Formula  Symmetry  Case  Theory  Remark  Result
crystalline W3YN4/amorphous HfO2, interfacial oxygen 2 nm⁻²  -  -  ML-DFT (r2SCAN)  a learned potential made the glass  rigid work of separation 3.35 J/m^2
LaAg2In2(1 0 1) surface  I4/mmm  -  ML-DFT (r2SCAN)  -  work function φ 3.24 eV
Ir(111)–HfS2 monolayer interface  -  -  ML-r2SCAN+rVV10 with HSE06 band edges  this method failed a lab check  electron Schottky barrier 0.58 eV
ZnSe0.6875Te0.3125/In0.625Al0.3125Ga0.0625P on In0.25Ga0.75As(001)  -  -  ML-HSE06 with spin–orbit coupling  this method failed a lab check  barrier height for electrons going from the first layer to the second layer 0.08 eV
OsO2 on an α-Ga2O3(11-20) substrate  -  -  ML-r2SCAN with HSE06 band edges  this method failed a lab check  electron Schottky barrier 1.67 eV
NiScF6  P-1  -  ML-hybrid DFT (HSE06)  -  high-frequency relative permittivity 2.65
TbPdSn  Pnma  -  ML-DFT (r2SCAN)  -  free-carrier plasma frequency 3.74 eV
NaPO3  P-1  interstitial H  ML-DD-RSH-CAM  further charges may be stable  transition level ε(+/0) measured from the VBM 6.88 eV